# Values estimated by a neural network for known or invented materials

## Tm2ZrS5 [Pnma]
ML-DFT (r2SCAN) results
electron Fröhlich parameter α<sub>e</sub>: 1.12

## CuAuS2 [C2/m]
ML-DFT (r2SCAN) results
electron Fröhlich parameter α<sub>e</sub>: 0.135

## tetragonal Li<sub>8</sub>Ca<sub>2</sub>Si<sub>4</sub>Hg<sub>3</sub>Te<sub>13</sub> [I-42m, no. 121]
ML-DFT (r2SCAN) results
electron Fröhlich parameter α<sub>e</sub>: 1.07

## YbBrF [P4/nmm]
ML-DFT (r2SCAN) results
electron Fröhlich parameter α<sub>e</sub>: 2.54

## monoclinic YIn<sub>3</sub>O<sub>4</sub>F<sub>4</sub> [C2, no. 5]
ML-DFT (r2SCAN) results
electron Fröhlich parameter α<sub>e</sub>: 2.04

## RbLaS2 [R-3m]
ML-r2SCAN+rVV10 and r2SCAN results
electron Fröhlich parameter α<sub>e</sub>: 2.38

## SrBi2HfO6 [R3]
ML-DFT (r2SCAN) results
electron Fröhlich parameter α<sub>e</sub>: 2.90

## monoclinic cadmium peroxide (CdO<sub>2</sub>) [C2/c, no. 15]
ML-DFT (r2SCAN) results
electron Fröhlich parameter α<sub>e</sub>: 2.24

## tetragonal Ba<sub>2</sub>MgGe<sub>2</sub>OS<sub>6</sub> [P-42<sub>1</sub>m, no. 113]
ML-DFT (r2SCAN) results
electron Fröhlich parameter α<sub>e</sub>: 1.57

## In2WO6 [C2]
ML-DFT (r2SCAN) results
electron Fröhlich parameter α<sub>e</sub>: 2.35

## orthorhombic BaPdNp<sub>2</sub>S<sub>4</sub> [Cmcm, no. 63]
ML-r2SCAN+rVV10 and r2SCAN results
electron Fröhlich parameter α<sub>e</sub>: 1.37

## SrTb2O4 [Pnma]
ML-DFT (r2SCAN) results
electron Fröhlich parameter α<sub>e</sub>: 2.74

## orthorhombic ordered Mg<sub>0.75</sub>Zn<sub>0.25</sub>O [Cmmm, no. 65]
ML-DFT (r2SCAN) results
electron Fröhlich parameter α<sub>e</sub>: 1.63

## orthorhombic La<sub>4</sub>O<sub>4</sub>CrS<sub>2</sub> [Amm2, no. 38]
ML-DFT (r2SCAN) results
electron Fröhlich parameter α<sub>e</sub>: 2.47

## cubic lithium zinc arsenide (LiZnAs) [F-43m, no. 216]
ML-DFT (r2SCAN) results
electron Fröhlich parameter α<sub>e</sub>: 0.215

## tetragonal SrY<sub>2</sub>Se<sub>4</sub> [I-42d, no. 122]
ML-r2SCAN+rVV10 and r2SCAN results
electron Fröhlich parameter α<sub>e</sub>: 1.48

## monoclinic BaP<sub>2</sub>O<sub>4</sub> [P2<sub>1</sub>/c, no. 14]
ML-DFT (r2SCAN) results
electron Fröhlich parameter α<sub>e</sub>: 7.4

## tetragonal P<sub>2</sub>CdSiAs<sub>4</sub> [I-42m, no. 121]
ML-DFT (r2SCAN) results
electron Fröhlich parameter α<sub>e</sub>: 0.173

## rhombohedral SmBr<sub>2</sub>F [R3m, no. 160]
ML-DFT (r2SCAN) results
electron Fröhlich parameter α<sub>e</sub>: 4.0

## rhombohedral Cs<sub>2</sub>Ti<sub>2</sub>S<sub>9</sub> [R3, no. 146]
ML-r2SCAN+rVV10 and r2SCAN results
electron Fröhlich parameter α<sub>e</sub>: 3.8

## X1-yttrium monosilicate
ML-DFT (r2SCAN) results
electron Fröhlich parameter α<sub>e</sub>: 3.66

## monoclinic SrP<sub>2</sub> [P2<sub>1</sub>/c, no. 14]
ML-DFT (r2SCAN) results
electron Fröhlich parameter α<sub>e</sub>: 1.12

## monoclinic GdYS<sub>3</sub> [P2<sub>1</sub>/m, no. 11]
ML-DFT (r2SCAN) results
electron Fröhlich parameter α<sub>e</sub>: 1.31

## tetragonal Ag<sub>5</sub>(VO<sub>4</sub>)Te [P4/nmm, no. 129]
ML-DFT (r2SCAN) results
electron Fröhlich parameter α<sub>e</sub>: 1.26